These calculated values have been blurred a little, so none is exact

Crystal, Symmetry, Case, Functional, Remark, Result
GaP, F-43m, "Ca migration by the interstitial mechanism, zinc-blende, charge +2", approximate r2SCAN, -, three-dimensional migration energy 1.6 eV
zinc blende InP, -, "platinum diffusing interstitially, net charge 0", approximate HSE06, -, three-dimensional migration energy 1.15 eV
diamond-cubic Si, -, "zinc diffusing interstitially, doubly positive", approximate r2SCAN, -, three-dimensional migration energy 0.32 eV
wurtzite BeO, -, "diffusion of beryllium-site calcium via beryllium vacancies, doubly negative", approximate HSE06, -, migration energy for two-dimensional diffusion in the (0 0 1) plane 2.21 eV
In2O3, Ia-3, "Mg migration by the vacancy mechanism, bixbyite, on In's site, paired with a vacancy of In, charge -4", approximate r2SCAN, "The guest and the vacancy have formal charges of one sign, so they may repel, and be kept together only by the definition", three-dimensional migration energy 1.73 eV
SiC, P63mc, "Ge migration by the vacancy mechanism, 4H, on Si's site, paired with a vacancy of Si, charge -2, unpaired electrons: 2", approximate r2SCAN, -, migration energy for two-dimensional diffusion in the (0 0 1) plane 3.3 eV
MgO, Fm-3m, "Zn migration by the vacancy mechanism, rock-salt, on Mg's site, paired with a vacancy of Mg, charge -2", approximate r2SCAN, "1 of the search's elastic bands or relaxations gave no result, which could hide a lower path", three-dimensional migration energy 2.25 eV
zircon-type HfSiO4, -, "boron diffusing interstitially, triply positive", approximate HSE06, -, [0 0 1] migration barrier 0.31 eV